Machine-learning estimates, not calculations

{"formula": "Re(0001) (P63/mmc)/SrMg(100) (Pm-3m) interface", "xc": "ML-r²SCAN+rVV10", "work of separation [J/m²]": 2.54}
{"formula": "Fm-3m LiBr(110) on F-43m BAs(110)", "xc": "ML-r²SCAN+rVV10", "work of separation [J/m²]": 0.32}
{"formula": "P-3m1 CaCd2P2(10-11) on P-1 HfZrO4(101) [baddeleyite (-101)]", "xc": "ML-r²SCAN+rVV10", "work of separation [J/m²]": 1.06}
{"formula": "Sn(100) (I41/amd)/Bi2Te2Se(0001) (R-3m) interface", "xc": "ML-r²SCAN+rVV10", "remark": "this method failed a lab check: work of separation", "work of separation [J/m²]": 0.36}